Estimates, from a fitted model

# ML-estimated elastic constant C13 [GPa]; ML-estimated hardness [GPa]; ML-estimated atomic volume [Å³ per atom]; ML-estimated modulus of elasticity [gigapascals]
Cs<sub>18</sub>BaCo<sub>6</sub>TeO<sub>18</sub> | 20.6, 1.88, 25.8, 28
CuMg(CO<sub>3</sub>)<sub>2</sub> | 59, 5.7, 9.43, 140
Sr<sub>0.4</sub>Ca<sub>0.6</sub>Ge<sub>2</sub> | 30.2, 3.70, 24.1, 75
ZrTi<sub>2</sub> | 70, 2.59, 19.58, 100
TiZn0.6B1.37 | 88, 14.7, 10.67, 340
BaSb | 20.4, 1.78, 41.2, 43
Nd4MnS6O | 49.5, 3.32, 21.1, 90
NaIrO<sub>2</sub> | 71, 6.9, 11.10, 160
Sr3TcPbO7 | 57, 5.5, 15.13, 110
Al<sub>0.56</sub>In<sub>0.03</sub>Ga<sub>0.4018</sub>B<sub>0.0082</sub>N | 105, 16.2, 10.94, 290
NaCdCl<sub>3</sub> | 20.0, 0.438, 24.2, 27
VFeS<sub>4</sub> | 28.9, 3.46, 17.58, 80
RbAgS | 18.9, 0.60, 27.3, 31
La<sub>6</sub>MoO<sub>12</sub> | 81, 6.4, 15.83, 140
FeH<sub>6</sub>O<sub>4</sub> | 30.9, 1.74, 7.81, 54
Ca<sub>3</sub>TlBr<sub>3</sub>Cl<sub>4</sub> | 13.0, 0.69, 30.5, 26
Zn<sub>3</sub>SO<sub>5</sub> | 61, 4.19, 12.85, 73
Mg0.08Li0.92 | 12.0, 0.151, 21.4, 11
Tc0.2Re0.8 | 212, 6.0, 14.59, 440
Ca(SbO2)2 (space group P42/mbc) | 22.9, 2.91, 17.15, 48